Estimated by a model fitted to DFT

| crystal | symmetry | system | method | remark | result |
|---|---|---|---|---|---|
| monoclinic HfO2 | P21/c | nearest-neighbour pair of an interstitial Li atom and the Se-on-O substitution | ML-estimated HSE06 | shallow levels aren't counted | energy of the +1/-1 transition above the valence band top 5.25 eV |
| 4H-SiC | P63mc | O on C's site next to Sc on Si's site | estimated HSE06 | - | binding energy in the neutral charge state 3.86 eV |